Estimates from a network trained on simulations for possibly hypothetical materials.

According to ML-r2SCAN+rVV10, Bi5InY2 in Cmmm, no. 65 has a shear modulus of 12.7 GPa.
According to ML-r2SCAN+rVV10, Cs3RbPtTe in Pmc21 has a shear modulus of 6.3 GPa.
At the ML-r2SCAN level, Pt4Bi3Cu2Ga3Ti6 in I-42d, no. 122 shows a shear modulus of 57 GPa.
According to ML-r2SCAN, Ho2Ni12As7 in P-6 has a shear modulus of 53 GPa.
At the ML-r2SCAN level, KNa2NiO2 in P21/c shows a shear modulus of 16.0 GPa.
At the ML-r2SCAN level, Cu20Y6Si in Fm-3m shows a shear modulus of 34.9 GPa.
At the ML-r2SCAN level, CdZnMg2Ce2F12 in P-4, no. 81 shows a shear modulus of 28.7 GPa.
At the ML-r2SCAN level, MgLa3As4 in Pm-3m shows a shear modulus of 27.1 GPa.
At the ML-r2SCAN level, Ni23Nb6Ta6Mg23 in P3m1, no. 156 shows a shear modulus of 57 GPa.
At the ML-r2SCAN level, MgTa2ZrN4 in P2/m shows a shear modulus of 169 GPa.
At the ML-r2SCAN+rVV10 level, MgWMo2Se6 in P1 shows a shear modulus of 39.9 GPa.
According to ML-r2SCAN, OsTa4N3 in P63/mmc, no. 194 has a shear modulus of 170 GPa.
According to ML-r2SCAN+rVV10, CdLa6Te2 in Amm2, no. 38 has a shear modulus of 23.1 GPa.
According to ML-r2SCAN, AlMo2Si3 in P3112, no. 151 has a shear modulus of 157 GPa.
At the ML-r2SCAN level, Sc3NaS4 in P63/mmc, no. 194 shows a shear modulus of 43.0 GPa.
At the ML-r2SCAN level, Ni3Ge5Si in P3m1 shows a shear modulus of 39.2 GPa.
According to ML-r2SCAN, Ti12O23 in C2/m, no. 12 has a shear modulus of 76 GPa.
According to ML-r2SCAN, MgSb2O6 in P-31m, no. 162 has a shear modulus of 70 GPa.
According to ML-r2SCAN+rVV10, Hf2InBiO8 in P2, no. 3 has a shear modulus of 71 GPa.
According to ML-r2SCAN, SrPO2N in Cc, no. 9 has a shear modulus of 44.2 GPa.
According to ML-r2SCAN+U, Cu5V2O12 in P-1 has a shear modulus of 30.6 GPa.
At the ML-r2SCAN level, MgLiCl3 in C2/m, no. 12 shows a shear modulus of 14.6 GPa.
At the ML-r2SCAN level, Co12Fe3Mn5As14 in P-62m, no. 189 shows a shear modulus of 66 GPa.
According to ML-r2SCAN, Ag6In3La4 in R3m, no. 160 has a shear modulus of 20.3 GPa.